Within ML-r²SCAN, amorphous Sb50La50 oxynitride with 40% N (remark: a learned potential made the glass) is found to have a predicted band gap including tail states of 2.29 eV.
Within ML-r²SCAN, amorphous Ni54N22Al11W13 (remark: a learned potential made the glass; the modulus is about 15% above a fully relaxed glass's) is found to have a tensile modulus of 139 GPa.
Within ML-r²SCAN, Cu₂YGdO₂Te₂ (P4mm) is found to have an electron effective mass m* of 2.11 m_e.
The (30-1) surface of AuNb(PO4)2 (C2/m) (from the bulk band edges) was studied in ML-r²SCAN, where its ionization potential equals 7.50 eV.
amorphous Hf₀.₈₁Nb₀.₁₉O₂.₀₉₅ was studied in ML-r2SCAN+rVV10 (remark: a learned potential made the glass), where its tensile modulus equals 137 GPa.
P42/mnm CrO2(101) on Fm-3m TbTe(100) was studied in ML-r2SCAN+rVV10 (remark: this method failed a lab check), where its work of separation W_sep equals 3.31 J/m².
Within ML-r2SCAN on a learned potential's paths, interstitial Ga diffusion in Bi₂Ga₃Zr₅Y (R3̄m) (path: the easiest) is found to have an activation energy for migration of 0.86 eV.
Within ML-r²SCAN, GaCo₅Mn₄ (R3̄m) is found to have a plasma frequency ω_p of 2.74 eV.
amorphous Y51Ta42Mo7 oxide was studied in ML-r2SCAN+rVV10 (remark: a learned potential made the glass), where its mass density equals 6.65 g cm⁻³.
amorphous Si46La31Ti23 oxynitride with 20% N was studied in ML-r²SCAN (remark: a learned potential made the glass), where its formation energy equals -2.84 eV/atom.
Within ML-r2SCAN with HSE06 band edges, the point defect Mg(In) in GaIn₇O₁₂ (C2/c) (in the growth environment that most promotes this defect) (remark: further charges may be stable) is found to have a defect formation energy at mid-gap of 1.63 eV.
RhSn₁₆Ni₇Al₂₄Ca₂₄ (P6̄2m) was studied in ML-r²SCAN, where its plasma frequency ω_p equals 2.43 eV.